# Machine-learning estimates (not calculations)

crystal, symmetry, case, method, ionization energy [eV]
Cs₂GeS₃, C2/m, "(001)-oriented surface, from the bulk band edges", ML-r2SCAN+rVV10, 4.74
W2SiO6, C2/m, "(101) surface, from the bulk band edges", ML-DFT-HSE06, 5.57